Estimated by a model fitted to DFT

- SiO2 [P3221], N migration by the vacancy mechanism, α-quartz, on O's site, paired with a vacancy of O, charge +3: estimated r2SCAN migration energy 3.36 eV
- sapphire (Al2O3), complex of substitutional B on the Al sublattice and Si substituting for Al: ML-predicted HSE06 binding energy (positive if they attract) (B_Al(-2) + Si_Al(-1) → B_Al–Si_Al(-3)) 1.27 eV
- 4H-SiC, 1NN complex of an extra Na atom between lattice sites with Sc on the Si sublattice: surrogate HSE06 binding energy (positive if they attract) (Sc_Si(-1) + Na_i(+1) → Sc_Si–Na_i(0)) 0.8 eV
- rutile SnO2, Zr_Sn-F_i complex: ML-HSE06 binding energy (positive if they attract) (Zr_Sn(0) + F_i(-1) → Zr_Sn–F_i(-1)) 0.47 eV
- WSe2, B(i)(+1), bulk 2H: ML-r2SCAN migration barrier 1.11 eV
- HfO2 [Pca21], W_Hf-Cu_i pair: ML-HSE06 binding energy for W_Hf(-2) + Cu_i(-1) → W_Hf–Cu_i(-3) 1.24 eV
- silicon, Se_Si substitutional defect immediately neighbouring the Co interstitial: estimated HSE06 reaction energy gain for Se_Si(0) + Co_i(0) → Se_Si–Co_i(0) 0.63 eV
- monoclinic Ga2O3, F_O-Ta_Ga pair: surrogate HSE06 binding energy with pair and constituents neutral 0.01 eV
- wurtzite GaN, C occupying one N site and the Y_Ga substitutional defect on neighbouring sites: ML-estimated HSE06 neutral binding energy 0.18 eV
- ZnS, N_S with a neighbouring V_S with charge -1, zinc-blende: estimated r2SCAN migration energy 2.69 eV
- rhombohedral LaAlO3, P_La substitutional defect as a nearest neighbour of a single O vacancy: estimated HSE06 binding energy of the complex formed via P_La(0) + v_O(0) → P_La–v_O(0) 0.88 eV
- orthorhombic Si2N2O, beryllium replacing a silicon atom next to a vacant nitrogen site: ML-HSE06 stabilization energy of the pair in Be_Si(0) + v_N(+1) → Be_Si–v_N(+1) 3.17 eV
- rock-salt MgO, substitutional Li on the Mg sublattice next to a Be_i interstitial: surrogate HSE06 binding energy (attraction positive) for Li_Mg(-1) + Be_i(+2) → Li_Mg–Be_i(+1) 1.67 eV
- GeO2, I_O with a neighbouring V_O carrying total charge +3, α-quartz: ML-estimated r2SCAN migration barrier 2.89 eV
- diamond-cubic Ge, As atom occupying a Ge site next to an extra, interstitial K atom: ML-estimated HSE06 (remark: shallow levels aren't counted) transition level above valence band (+2/0) 0.56 eV
- cuprite Cu2O, +1 state of Pd on interstitial sites: ML-r2SCAN migration barrier 0.32 eV